Values estimated by a neural network for known or invented materials.

Calculations on C1 F2 Sm2 (Pm-3m, No. 221) with ML-r2SCAN yield a highest LO phonon frequency at Γ of 530 cm^-1.

Calculations on Au4 Rh1 (I4/m, No. 87) with ML-r2SCAN yield an energy of the lowest plasmon mode of 22.8 eV.